Surrogate-model predictions

V_Si-mediated W_Si diffusion in 3C-carborundum (q = -1) was studied in ML-DFT (r2SCAN), where its migration barrier equals 3.94 eV.

Within surrogate hybrid DFT (HSE06), interstitial W diffusion in diamond-cubic elemental silicon (q = 0) is found to have a migration barrier of 2.05 eV.

V_O-mediated Te_O diffusion in monoclinic hafnium(IV) oxide (q = 0) was studied in ML-DFT (r2SCAN), where its migration barrier equals 3.31 eV.

Interstitial Pt diffusion in cuprite red copper oxide (q = +2) was studied in ML-DFT (r2SCAN), where its migration barrier equals 0.98 eV.

Interstitial As diffusion in rhombohedral lanthanum aluminium oxide (q = -1) was studied in estimated DFT (r2SCAN), where its migration barrier equals 0.96 eV.

Interstitial W diffusion in β-gallium sesquioxide (q = +4) was studied in estimated hybrid DFT (HSE06), where its migration barrier equals 1.51 eV.

Within ML-estimated DFT (r2SCAN), v_C-mediated Ge_C diffusion in rock-salt titanium(IV) carbide is found to have a migration barrier of 4.9 eV.

V_Ge-mediated Cu_Ge diffusion in rutile germanium(IV) oxide (q = -6) was studied in ML-predicted hybrid DFT (HSE06), where its migration barrier equals 2.31 eV.

Within ML-DFT (r2SCAN), Ar migration by the interstitial mechanism in GaSb in F-43m (zinc-blende, charge 0) is found to have a migration barrier of 0.97 eV.

Within estimated DFT (r2SCAN), Si migration by the vacancy mechanism in CdTe in F-43m (zinc-blende, on Cd's site, paired with a vacancy of Cd, charge 0) is found to have a migration barrier of 1.98 eV.

Within ML-predicted hybrid DFT (HSE06), interstitial O diffusion in ordered zinc-blende GeSi (q = -2) is found to have a migration barrier of 1.82 eV.

Within ML-hybrid DFT (HSE06), interstitial Cu diffusion in rock-salt magnesium monoxide (q = +2) is found to have a migration barrier of 0.67 eV.

V_Y-mediated Zr_Y diffusion in rhombohedral yttrium oxide fluoride (q = -2) was studied in surrogate DFT (r2SCAN), where its migration barrier equals 3.25 eV.

Within ML-predicted hybrid DFT (HSE06), interstitial Ar diffusion in tetragonal zirconium(IV) oxide (q = 0) is found to have a migration barrier of 1.26 eV.

Within estimated hybrid DFT (HSE06), v_B-mediated C_B diffusion in zinc-blende boron monoarsenide (q = 0) is found to have a migration barrier of 3.41 eV.

H migration by the interstitial mechanism in NiSi in Pnma (orthorhombic) was studied in ML-DFT (r2SCAN), where its migration barrier equals 0.43 eV.

Interstitial O diffusion in C54 titanium disilicide was studied in estimated DFT (r2SCAN), where its migration barrier equals 1.05 eV.

Within ML-predicted DFT (r2SCAN), interstitial Pt diffusion in rutile titanium(IV) oxide (q = +4) is found to have a migration barrier of 1.74 eV.

Interstitial Ge diffusion in bixbyite diindium trioxide (q = 0) was studied in estimated DFT (r2SCAN), where its migration barrier equals 1.18 eV.

Interstitial Ti diffusion in ordered crystalline indium gallium zinc oxide (q = +2) was studied in ML-DFT (r2SCAN), where its migration barrier equals 1.1 eV.

Within ML-predicted hybrid DFT (HSE06), interstitial Te diffusion in α-quartz silicon(IV) oxide (q = +2) is found to have a migration barrier of 0.55 eV.

Within ML-DFT (r2SCAN), interstitial Mo diffusion in bulk 2H-tungsten(IV) selenide (q = +2) is found to have a migration barrier of 1.35 eV.

V_Ge-mediated Pd_Ge diffusion in diamond-cubic germanium (q = 0) was studied in estimated DFT (r2SCAN), where its migration barrier equals 0.91 eV.

Interstitial Cd diffusion in ordered zinc-blende As2GaIn (q = +2) was studied in ML-DFT (r2SCAN), where its migration barrier equals 0.67 eV.